Calculated results with some random noise added

Calculations on the S_As-S_As complex in zinc-blende GaAs (F-43m) with approximate HSE06 (remark: the host may rearrange around S_As–S_As(0)) yield a +2/0 charge-state transition energy above the VBM of 1.69 eV.
With approximate HSE06, we obtain for Ge on Al's site next to Ti on Al's site in α-Al2O3 (remark: some electrons of Ge_Al–Ti_Al(-3) may be the host's own) a transition level above valence band (-3/-4) of 8.03 eV.
Calculations on a single H interstitial adjacent to the V_O defect in monoclinic HfO2 (P21/c) with approximate HSE06 yield a transition level above valence band (-1/-2) of 5.06 eV.
Calculations on a complex of Sc at a site normally held by Si and As at a site normally held by Si at nearest-neighbour separation in 4H-SiC with approximate HSE06 yield a transition level above valence band (+1/0) of 0.27 eV.